Fe7Sn4 intermetallic (space group P63/mmc), neutral missing Sn atom, Sn-rich growth conditions by ML-r2SCAN => formation energy 1.43 eV
Na7Li14P9S33 (space group C2), neutral S vacancy, S-rich by ML-r2SCAN+rVV10 => formation energy 1.02 eV
Ag3TlI6 (silver thallium iodide) (space group C2), neutral missing I atom, I-rich growth conditions by ML-r2SCAN+rVV10 => formation energy 1.20 eV
LiInSiO4 (space group Pnma), neutral O vacancy, O-rich by ML-r2SCAN+U => formation energy 5.25 eV
BaMn2Sb2 (barium manganese antimonide) (space group I4/mmm), neutral missing Sb atom, Sb-rich growth conditions by ML-r2SCAN => formation energy 3.08 eV
Au3LiB3 (gold lithium boride) (space group Cmcm), neutral missing B atom, B-rich growth conditions by ML-r2SCAN => formation energy 0.61 eV
Ta7B2Ru2Rh4 (space group Immm), neutral missing B atom, B-rich growth conditions by ML-r2SCAN => formation energy 1.90 eV
Ta2CoCu3 intermetallic (space group I41md), neutral missing Co atom, Co-rich growth conditions by ML-r2SCAN => formation energy 1.82 eV
ZnCuBi intermetallic (space group Pnma), neutral missing Zn atom, Zn-rich growth conditions by ML-r2SCAN => formation energy -0.02 eV
Ca5Tl3 (space group C2/c), neutral Ca vacancy, Ca-rich by ML-r2SCAN => formation energy 1.35 eV
ordered Si0.25Ge0.75PbO3 (space group C2/m), neutral missing O atom, O-rich growth conditions by ML-r2SCAN => formation energy 3.29 eV
Hf2W2C7 (hafnium tungsten carbide) (space group P-1), neutral missing Hf atom, Hf-rich growth conditions by ML-r2SCAN => formation energy 4.64 eV
Na2Pb3HfSe6 (space group C2/m), neutral Hf vacancy, Hf-rich by ML-r2SCAN => formation energy 6.54 eV
RhIrGa2 intermetallic (space group P4/mmm), neutral missing Ga atom, Ga-rich growth conditions by ML-r2SCAN => formation energy 0.18 eV
Zr4CuPt5C3 (zirconium copper platinum carbide) (space group Pm), neutral missing C atom, C-rich growth conditions by ML-r2SCAN => formation energy 0.63 eV
CdTiO3 (cadmium titanium oxide) (space group R3c), neutral missing Ti atom, Ti-rich growth conditions by ML-r2SCAN => formation energy 14.02 eV
RhPd8Au2 intermetallic (space group C2/m), neutral missing Au atom, Au-rich growth conditions by ML-r2SCAN => formation energy 1.34 eV
Zr3Ga3N (zirconium gallium nitride) (space group Fd-3m), neutral missing N atom, N-rich growth conditions by ML-r2SCAN => formation energy 3.63 eV
Na2Sc2W3TeO16 (space group P2), neutral O vacancy, O-rich by ML-r2SCAN => formation energy 2.03 eV
Dy2MgS4 (space group C2/m), neutral Mg vacancy, Mg-rich by ML-r2SCAN+rVV10 => formation energy 5.87 eV
MnRu intermetallic (space group P4/mmm), neutral missing Ru atom, Ru-rich growth conditions by ML-r2SCAN => formation energy 2.12 eV
LiBaNpSe3 (lithium barium neptunium selenide) (space group Cmcm), neutral missing Se atom, Se-rich growth conditions by ML-r2SCAN+rVV10 => formation energy 4.46 eV
BiScO3 (bismuth scandium oxide) (space group Pnma), neutral missing O atom, O-rich growth conditions by ML-r2SCAN => formation energy 4.61 eV
Ta3Ti9MnN4 (tantalum titanium manganese nitride) (space group Cmm2), neutral missing N atom, N-rich growth conditions by ML-r2SCAN => formation energy 4.29 eV
Mg3Au2Ga intermetallic (space group P-3m1), neutral missing Mg atom, Mg-rich growth conditions by ML-r2SCAN => formation energy 0.74 eV
Ac4HfIr2TiO12 (space group R-3), neutral O vacancy, O-rich by ML-r2SCAN => formation energy 4.64 eV
Li28Hf17N32 (lithium hafnium nitride) (space group Cm), neutral missing N atom, N-rich growth conditions by ML-r2SCAN => formation energy 4.17 eV
Ti2RhN (titanium rhodium nitride) (space group R-3m), neutral missing N atom, N-rich growth conditions by ML-r2SCAN => formation energy 3.85 eV
ZrSi2N4 (space group R-3m), neutral missing N atom, N-rich growth conditions by ML-r2SCAN => formation energy 3.74 eV
FeIn(AsO4)2 (space group C2), neutral missing O atom, O-rich growth conditions by ML-r2SCAN+U => formation energy 2.50 eV
Hf2TiN3 (hafnium titanium nitride) (space group Immm), neutral missing N atom, N-rich growth conditions by ML-r2SCAN => formation energy 3.39 eV
K2Se5 (space group Cmcm), neutral K vacancy, K-rich by ML-r2SCAN => formation energy 3.38 eV